Learned estimates of DFT results for possibly hypothetical materials (not first-principles results):

- Pt3Ga4Ge3 in Im-3m: ML-r2SCAN elastic shear modulus 43.7 GPa
- Ba2SnO4 (dibarium stannate) in P-3m1, O vacancy migration, ion charge: -2, path: the easiest: ML-r2SCAN on a learned potential's paths barrier height for migration 0.43 eV
- ordered AlSb0.25As0.75 in P-43m, Mg_Al defect, growth conditions giving the lowest defect formation energy: ML-r2SCAN+rVV10 with HSE06 band edges (remark: further charges may be stable) defect formation energy at mid-gap 0.81 eV
- titanium dioxide (001) (anatase type) covered by barium(110): ML-r2SCAN+rVV10 (remark: this method failed a lab check) work of separation 1.94 J/m²